crystal; symmetry; theory; predicted band gap [eV]
CoTe6Ti3; R-3, rhombohedral; ML-DFT-r2SCAN; 0.00